{"compound": "MnCd2SeO7", "space_group": "P-1, No. 2", "system": "neutral Cd vacancy (VCd), Cd-rich conditions", "method": "ML-r2SCAN+U", "E_f [eV]": 4.69}
{"compound": "1L-ZrNCl in contact with ZrC(100)", "method": "ML-r2SCAN+rVV10 with HSE06 band edges", "remark": "this method failed a lab check", "electron barrier height [eV]": 0.05}